Estimates, from a fitted model

Columns: ML-estimated band gap [eV]; ML-estimated enthalpy of formation [eV/atom]; ML-estimated average volume per atom [Å³]; ML-estimated Debye temperature [K]
Ba₀.₉₅Sr₀.₀₅Al₄Se₇ 3.41 -1.3 26 238
Er₃Mg₀.₅Ge₀.₀₈Si₀.₉₂S₇ 2.71 -1.9 20 304
YbS₀.₆Te₀.₄ 1.25 -2.1 26 230
CsEr0.97Nd0.03ZnSe3 (Cmcm) 2.52 -1.6 30 180
Ba₀.₉₅Sr₀.₀₅Na₂SnS₄ 3.18 -1.4 26 236
CdMgGeS4 (Ama2) 3.10 -0.9 23 274
Pr₂SnTe₄ 0.46 -1.3 32 192
AgSbTe₁.₀₄PbS₁.₉₆ 0.86 -0.30 26 162
Y₂Ga₇BiS₁₅ 2.31 -1.1 22 277
Ba₃Sb₂S₈ 2.27 -1.3 28 218
Cs₃Sb₁.₈Bi₀.₂Br₉ 2.47 -1.3 38 127
K₂.₈₅Na₀.₁₅SiTe₃ 2.39 -1.0 37 153
Gd(InTe₂)₃ 0.70 -0.71 33 161
Li₀.₈Na₁.₂CaSn₃S₈ 2.11 -1.0 23 262
RbErTe₂O₆ 3.61 -2.0 17.8 237
Cs2PtSe8 1.47 -0.55 31 145
Sm₀.₁₆Gd₁.₈₄Ti₂O₇ 3.79 -3.6 12.0 523
IInO (Pmmn) 2.64 -1.3 25 180
Ga₀.₈₅Zn₀.₁₅N 3.15 -0.68 11.5 598
Cu0.42Bi2O0.15Se2.85 0.58 -0.35 27 161
K₂Ni₅H₈Cl₈O₆ 3.59 -1.3 14.8 287
In₀.₂₄B₀.₇₆N 3.95 -0.77 8.9 785
Al₀.₀₇Cd₀.₉Sb₀.₁Te₀.₉₃ 1.36 -0.47 33 163
GaSbS₂O 2.46 -1.0 22 235